Compound	Symmetry	Case	Theory	Remark	Result
Y2MgMoO6	Pmmn	-	ML-r2SCAN+U	-	isochoric specific heat at 298 K 0.495 J/(g K)
Ca2Ge4Zn3Al	P-4m2	-	ML-DFT (r2SCAN)	-	elastic constant (C11) 102 GPa
Li2Ag2ZrS4	C222	-	ML-r2SCAN+rVV10 shifted to the HSE06 gap	-	birefringence at 589 nm 0.065
CdH2SeF2	Cmc2_1	-	ML-r2SCAN+rVV10	-	cohesive energy 2.95 eV/atom
Ni2ZnSb	P-6m2	-	ML-DFT (r2SCAN)	-	lowest plasma frequency 4.73 eV
Cs3AgTe	P4/nmm	at T = 300 K	ML-DFT (r2SCAN)	-	four phonon percent of heat carrying phonons scattering 18.0
La2Ag3Au	Pmm2	-	ML-DFT (r2SCAN)	-	bulk over shear modulus 4.10
Hf4CuGe	I422	-	ML-DFT (r2SCAN)	-	absorption of a small sphere in water (700 to 1350 nm) 5.62 μm²/μm³
delafossite AgYbO2	-	-	ML-hybrid DFT (HSE06)	-	refractive index 2.04
Ag2BeHfS4	I-4	-	ML-DFT (r2SCAN)	-	elastic constant (C44) 16.2 GPa
Pb2MoO5	C2/m	-	ML-DFT (r2SCAN)	-	estimated least direct gap with spin-orbit coupling 3.18 eV
CaZrMn4Be4	P4/mmm	-	ML-DFT (r2SCAN)	-	Debye temperature 505 K
LiSnF5	C2/c	-	ML-r2SCAN shifted to the HSE06 gap	-	onset of direct absorption at 10 per μm 8.24 eV
IrGe	C2/m	neutral Ir vacancy, μ_Ir at the Ir-rich limit	ML-DFT (r2SCAN)	-	unrelaxed formation energy 1.07 eV
Y6VSn	Pm-3	-	ML-DFT (r2SCAN)	-	mean field temperature 529 K
MoZr7Al2Si2	P2/c	-	ML-DFT (r2SCAN)	-	largest atomic moment 0.283 μB
Ca5ZnTe6	C2/m	-	ML-r2SCAN+rVV10	-	widest phonon gap 5 cm-1
Ce(111)/ζ-Fe2N-structured W2C(101) interface	-	-	ML-r2SCAN+rVV10	-	spacing 1.95 Å
AlGaAs2(100) [P-4m2] [zincblende (110)]/Bi2Se3(0001) [R-3m] stack	-	-	ML-r2SCAN+rVV10	-	interface dipole 0.08 eV
Sc2Rh3Zn	P-3m1	-	ML-DFT (r2SCAN)	-	states at the Fermi level 0.314 per eV per atom
Sr7SnTc2O2	I4/mmm	-	ML-r2SCAN+rVV10	-	elastic constant (C12) 30 GPa
YBiSe3	P21/m	Ge on Bi's site, in the growth that favours it most	ML-r2SCAN+rVV10 with HSE06 band edges	further charges may be stable	formation energy with Fermi level at valence band top (charge -1) 1.48 eV
ZrMgO4	P2/c	-	ML-r2SCAN+U shifted to the HSE06 gap	-	onset of direct absorption at 10 per μm 5.95 eV
MgCd8SbAs2Cl9	P-3m1	-	ML-r2SCAN+rVV10 shifted to the HSE06 gap	-	birefringence at 589 nm 0.167
Ba3CrGa4Cu6As	P-6m2	-	ML-DFT (r2SCAN)	-	rms Fermi velocity 4.07 ×10⁵ m/s
LaRe4Ni2	Pnnm	-	ML-DFT (r2SCAN)	-	Young's modulus 211 GPa
CoFeF6	P-1	-	ML-r2SCAN+U+rVV10	-	vibrational free energy (100 K) 53.2 meV/atom
Ca2ZrTiO6	P4mm	-	ML-DFT (r2SCAN)	-	estimated gap slope with log volume -1.47 eV
Cs2Ta3As3	P-6m2	-	ML-DFT (r2SCAN)	-	net magnetic moment 0.000 μB per atom
Cr8ZnAg3	P4/mmm	-	ML-DFT (r2SCAN)	-	universal anisotropy index 0.51
Ru5Ga	P-62m	-	ML-DFT (r2SCAN)	-	states at the Fermi level 0.81 per eV per atom
Sc2AlAg3W6O24	P1	-	ML-r2SCAN + SOC	-	valence spin splitting 10.38 meV